Formula & Symmetry & Case & Functional & Remark & Result \\
\hline
K2CeI6 (potassium cerium iodide) & Fm-3m, No. 225 & (111)-oriented surface, from the bulk band edges & ML-HSE06 & - & IP 6.6 eV \\
a-Bi$_{0.44}$Si$_{0.3}$Al$_{0.19}$Ga$_{0.07}$O$_{1.65}$ & - & - & ML-r2SCAN & a learned potential made the glass & dielectric constant κ (static) 14 \\